Estimated by a model fitted to DFT

hafnium(IV) oxide in Pca21, (C_O + Li_Hf) complex / surrogate HSE06 hybrid DFT (remark: shallow levels aren't counted) / ε(+/0) − E_v: 3.79 eV